Neural-network predictions for possibly hypothetical materials (not first-principles results).

compound; symmetry; case; theory; remark; valence band maximum below the vacuum level [eV]
Rb2Sr3InTa3O13; Cmcm; (011) surface; ML-r2SCAN+rVV10; -; 4.86
SrLaTa2O3N3; Pm, monoclinic; (010)-oriented surface; ML-DFT (r2SCAN); -; 4.43
Sr2SiO4; Pbam, orthorhombic; (111)-oriented surface; ML-DFT (r2SCAN); -; 3.89
HfTaN3; Pnma, orthorhombic; (100)-oriented surface; ML-DFT (r2SCAN); -; 5.81
Cs4Ru5O12; P-3m1, trigonal; (0001)-oriented surface; ML-r2SCAN+rVV10; -; 2.50
MgO; P6_3/mmc, hexagonal; (10-10)-oriented surface; ML-DFT (r2SCAN); -; 4.93
LiAsZnO4; Imma, orthorhombic; (101)-oriented surface; ML-DFT (r2SCAN); -; 5.72
K2HgSnSe4; I-42m; (110) surface; ML-DFT (r2SCAN); -; 3.74
In2Ga3As3S3; Pmm2; (011) surface; ML-r2SCAN+rVV10; -; 5.98
Cd3Ag8Sn4HgSe16; P4mm; (110) surface; ML-DFT (r2SCAN); -; 5.56
Cd4PoSe3; Pmn2_1, orthorhombic; (010)-oriented surface; ML-r2SCAN+rVV10; -; 5.57
Cs3TiF7; P4/mbm, tetragonal; (310)-oriented surface; ML-DFT (r2SCAN); -; 6.03
CdCoS2; I-42d, tetragonal; (101)-oriented surface; ML-DFT (r2SCAN); -; 5.74
LuAlO3; P6_3cm, hexagonal; (11-20)-oriented surface; ML-r2SCAN+rVV10; -; 6.07
Y6WO12; R-3, rhombohedral; (21-31)-oriented surface; ML-DFT (r2SCAN); -; 5.99
MoO2Br2; Cm; (110) surface; ML-DFT (r2SCAN); -; 7.28
KBeScSe3; Cmcm, orthorhombic; (101)-oriented surface; ML-r2SCAN+rVV10; -; 5.23
Ca2B2O5; P-1, triclinic; (001)-oriented surface; ML-r2SCAN+rVV10; -; 6.10
Li2Mo2O7; P-1, triclinic; (101)-oriented surface; ML-r2SCAN+rVV10; -; 7.87
CaAg2S2; Pnma; (011) surface; ML-r2SCAN+rVV10; -; 4.91
C12H10MnN4O10; C2/c; (110) surface; ML-r2SCAN+rVV10; -; 5.08
Cu6Ag5B5Ru4O20; Pmma, orthorhombic; (011)-oriented surface; ML-DFT (r2SCAN); -; 4.71
NdMoN3; R32, rhombohedral; (0001)-oriented surface; ML-DFT (r2SCAN); 4f levels left out; 4.98
ordered Hf0.5Zr0.5O2; Pc, monoclinic; (11-2)-oriented surface; ML-DFT (r2SCAN); -; 6.84
CdSiTcAs5P; Immm; (011) surface; ML-r2SCAN+rVV10; -; 4.84
CaSe; Cmc2_1, orthorhombic; (510)-oriented surface; ML-DFT (r2SCAN); -; 4.94
GaS; Pnnm, orthorhombic; (101)-oriented surface; ML-DFT (r2SCAN); -; 5.87
Ba2SrWO6; P2/c; (100) surface; ML-DFT (r2SCAN); -; 4.92
Ca2MnSnO6; P2_1/c, monoclinic; (11-2)-oriented surface; ML-r2SCAN+U; -; 6.38
RbCoO2; P4/nmm, tetragonal; (001)-oriented surface; ML-DFT (r2SCAN); -; 2.57
TlCoF6; P-1, triclinic; (001)-oriented surface; ML-r2SCAN+U+rVV10; -; 9.65
KInTeCl2; Immm, orthorhombic; (100)-oriented surface; ML-DFT (r2SCAN); -; 5.89